Estimates for ideal, clean interfaces

YSi2(001) (I41/amd) on top of TmAu(110) (Pm-3m) was studied in ML-predicted r²SCAN+rVV10, where its work of separation (WoS) equals 2.38 J/m2.
Within ML-predicted r²SCAN+rVV10, Ba4Sb2O(001) (I4/mmm) on top of Zn3Mo2O9(001) (P21/m) is found to have a work of separation (WoS) of 1.3 J/m2.
Im-3m W(110) on Pbcn CaNb2O6(100) was studied in ML-predicted r²SCAN+rVV10 (remark: this method failed a lab check: work of separation), where its work of separation (WoS) equals 0.44 J/m2.
Within ML-predicted r²SCAN+rVV10, NbB2(0001) (P6/mmm) on top of Ge2ON2(110) (Cmc21) (remark: this method failed a lab check: work of separation) is found to have a work of separation (WoS) of 3.08 J/m2.
Within ML-predicted r²SCAN+rVV10, WC(10-10) (P-6m2) on top of Gd2BiO2(103) (I4/mmm) is found to have a work of separation (WoS) of 1.87 J/m2.
Within ML-predicted r²SCAN+rVV10, CuAl2(101) (I4/mcm) on top of Sr2Sn(001) (Pnma) (remark: this method failed a lab check: work of separation) is found to have a work of separation (WoS) of 1.57 J/m2.
Zr5Al3C(10-10) (P63/mcm) on top of CrB4(101) (Pnnm) was studied in ML-predicted r²SCAN+rVV10, where its work of separation (WoS) equals 3.52 J/m2.
a Rh(001)/Ti-terminated Ti5Si3(0001) stack was studied in ML-predicted r²SCAN+rVV10 (remark: this method has passed no lab check, and failed one on pairs that react), where its interfacial cleavage energy equals 5.59 J/m2.
Within ML-predicted r²SCAN+rVV10, In4Te3(010) (Pnnm) on top of CdZnTe2(100) (P-4m2) [zincblende (110)] is found to have a work of separation (WoS) of 0.29 J/m2.
Re(0001) (P63/mmc) on top of NiSi(001) (Pnma) was studied in ML-predicted r²SCAN+rVV10, where its work of separation (WoS) equals 4.17 J/m2.
Within ML-predicted r²SCAN+rVV10, P3121 Te(10-10) on R-3m LiCoO2(0001) is found to have a work of separation (WoS) of 0.49 J/m2.
ScPd3(111) (Pm-3m) on top of NdPt2(111) (Fd-3m) was studied in ML-predicted r²SCAN+rVV10, where its work of separation (WoS) equals 3.31 J/m2.
Within ML-predicted r²SCAN+rVV10, TmIn3(100) (Pm-3m) on top of Mo2GaC(0001) (P63/mmc) is found to have a work of separation (WoS) of 3.54 J/m2.
Within ML-predicted r²SCAN+rVV10, NbSi2(0001) (P6222) on top of CuAl2(110) (I4/mcm) is found to have a work of separation (WoS) of 3.29 J/m2.
Within ML-predicted r²SCAN+rVV10, Ni2In3(10-10) (P-3m1) on top of Cu3Sn(001) (Pmmn) is found to have a work of separation (WoS) of 2.7 J/m2.
YPt2(111) (Fd-3m) on top of Sr3SiO5(110) (P4/ncc) was studied in ML-predicted r²SCAN+rVV10 (remark: this method failed a lab check: work of separation), where its work of separation (WoS) equals 2 J/m2.